WP2 on AlN(10-10) by ML-r2SCAN -> γ_int 2.46 J/m2
HfOs–GaP (100) interface by ML-r2SCAN -> γ_int 0.95 J/m2
Nb₅Si₃–BAs (001) interface by ML-r2SCAN -> γ_int 1.39 J/m2
ZrGe₂–InP (110) interface by ML-r2SCAN -> γ_int 0.33 J/m2
Lu–ZnO (0001) interface by ML-r2SCAN -> γ_int -7.10 J/m2
Y₂C–AlSb (110) interface by ML-r2SCAN -> γ_int -0.50 J/m2
LaZn₄–O-terminated diamond (100) interface by ML-r2SCAN -> γ_int -3.98 J/m2
CaSi on AlGaN2(0001) by ML-r2SCAN -> γ_int 0.96 J/m2